Machine-learning estimates, not calculations

3C-SiC, nearest-neighbor pair of Lu substituting for Si and substitutional B on the C sublattice by ML-predicted HSE06 (remark: shallow levels aren't counted) → +1/0 level relative to the VBM 0.36 eV
α-quartz SiO2, 1NN complex of Cr at an interstitial site with a vacancy on the Si sublattice by ML-predicted HSE06 (remark: shallow levels aren't counted) → +1/0 thermodynamic level (from VBM) 2.83 eV
monoclinic ZrO2, V_O defect and the O monovacancy on neighbouring sites by surrogate HSE06 (remark: shallow levels aren't counted) → 0/-1 ionization level above the VBM 4.79 eV
α-Al2O3 (R-3c), nearest-neighbor pair of Mg replacing an Al atom and As on the O site by ML-HSE06 (remark: shallow levels aren't counted) → transition level above valence band (+6/+5) 0.06 eV
monoclinic HfO2, complex of an As_O substitution and an extra, interstitial Ni atom by ML-HSE06 (remark: shallow levels aren't counted) → energy of the +5/+3 transition above the valence band top 1.62 eV
c-Si, complex of a vacancy on the Si sublattice and the N_i defect at nearest-neighbour separation by estimated HSE06 (remark: shallow levels aren't counted) → energy of the +1/0 transition above the valence band top 0.29 eV